Approximate values: calculated results with some random noise added.

This section concerns Si in place of Ga or In at the interface of In0.5Ga0.5As on InP(001) (1.43×10¹⁴ per cm²) (remark: another sort of site lies lower), whose energy of the In-site substitutional defect in the first atomic layer on the InP side, relative to the primary interface site in approximate r2SCAN is -0.01 eV.
We consider a pair made of fluorine at the oxygen position and gallium at the tin position (F_O–Ga_Sn) in rutile tin dioxide, for which the approximate HSE06 binding energy E_b (energy released on pairing) for Fermi level at the valence band maximum is -0.32 eV.
Within approximate PBE0, the (2+/1+) thermodynamic transition level above the valence band edge for a pair made of chlorine at the oxygen position and niobium at the zirconium position (Cl_O–Nb_Zr) in monoclinic zirconium dioxide comes to 3.6 eV.
At the approximate r2SCAN level, the ΔE_seg (Si0.75Ge0.25 bulk → interface) for Si0.75Ge0.25 on (001) Si with B substitution for either Ge or Si at the interface (0.84·10¹⁴ at./cm²) (remark: the alloy is an ordered stand-in) is 0.0 eV.
